Neural-network predictions for known or invented materials (not simulated directly).

melt-quenched amorphous HfO2–ZrO2–TiO2–SrO (66 mol% HfO2, 25 mol% ZrO2, 6 mol% TiO2, 3 mol% SrO) by ML-r2SCAN with HSE06's shift (remark: a learned potential made the glass; this method failed a lab check) -> estimated optical band gap Eg from the Tauc plot 4.64 eV
melt-quenched amorphous Si52Se48 by ML-r2SCAN with HSE06's shift (remark: a learned potential made the glass; this method failed a lab check) -> estimated optical band gap Eg from the Tauc plot 1.94 eV
melt-quenched amorphous SiO2–ZnO–P2O5 (45.7 mol% SiO2, 40 mol% ZnO, 14.3 mol% P2O5) by ML-r2SCAN with HSE06's shift (remark: a learned potential made the glass; this method failed a lab check) -> estimated optical band gap Eg from the Tauc plot 5.09 eV
amorphous Zr51Ti38La11 oxide by ML-r2SCAN with HSE06's shift (remark: a learned potential made the glass; this method failed a lab check) -> estimated optical band gap Eg from the Tauc plot 4.37 eV
melt-quenched amorphous As48Al27Te25 by ML-r2SCAN with HSE06's shift (remark: a learned potential made the glass; this method failed a lab check) -> estimated optical band gap Eg from the Tauc plot 1.22 eV
melt-quenched amorphous TiO2–HfO2–Al2O3 (56.8 mol% TiO2, 37.9 mol% HfO2, 5.3 mol% Al2O3) by ML-r2SCAN with HSE06's shift (remark: a learned potential made the glass; this method failed a lab check) -> estimated optical band gap Eg from the Tauc plot 4.17 eV
melt-quenched amorphous Ge41Sb30Te29 by ML-r2SCAN with HSE06's shift (remark: a learned potential made the glass; this method failed a lab check) -> estimated optical band gap Eg from the Tauc plot 0.27 eV
amorphous Ge17Te57Se26 by ML-r2SCAN with HSE06's shift (remark: a learned potential made the glass; this method failed a lab check) -> estimated optical band gap Eg from the Tauc plot 0.81 eV